Please note that all values here are machine-learned estimates of the indicated method's results, not actual calculations or measurements. Some random noise has been added.

The estimated HSE value of the association energy (neutral defects, positive means attraction) for the $\mathrm{O_{Si}}$-$\mathrm{Nb_{Si}}$ associate in elemental silicon-I is 2.1 eV.
The E_bind for neutral pair from neutral constituents (positive means attraction) obtained with estimated HSE for the hydrogen–chromium complex (H_{Si}–Crᵢ) in zinc-blende SiGe (an ordered alloy) is 2.45 eV.
For P on the Si site complexed with Co on the Ge site in zinc blende Si₀.₅Ge₀.₅ (ordered alloy), the complex binding energy (energy cost of separating the pair) for neutral pair from neutral constituents at the estimated HSE level of theory is 1.7 eV.
Density functional theory with estimated HSE puts the pairing energy (neutral defects, isolated defects minus complex) for a hafnium–tantalum defect pair (Hf(i)–Ta(i)) in Si (silicon) at about 1.3 eV.
Q: What is the estimated HSE full dissociation energy (cost of separating the cluster into a vacancy and individual dopants, all neutral) for the SBV complex in diamond cubic Si (Fd-3m, #227)? A: 3.5 eV.
Q: What is the estimated HSE binding energy of the added interstitial for an extra nitrogen atom between lattice sites bound to the vacancy-centred Mg3V cluster in Ge (remark: all defects neutral)? A: 4.9 eV.
Method: estimated HSE; property: interstitial binding energy (relative to the existing neutral cluster and a distant neutral interstitial, positive if bound); structure: fluorine at an interstitial site bound to the vacancy-centred Sn2V cluster in silicon-I; value: 2.38 eV.
Estimated HSE puts the pairing energy (isolated defects minus complex) for neutral defects for the Zr interstitial adjacent to substitutional Cd in silicon-I at 2.1 eV.
Note on an interstitial hafnium atom attached to a cluster of one Sb substituted next to a vacancy in diamond-cubic Ge (Fd-3m) (remark: all defects neutral): interstitial trapping energy with estimated HSE is 2.92 eV.
With exchange and correlation described by estimated HSE, the binding energy of the added interstitial for the complex formed when interstitial molybdenum joins the Sb3V cluster in diamond-cubic Ge (Fd-3m) (remark: all defects neutral) is 1.6 eV.
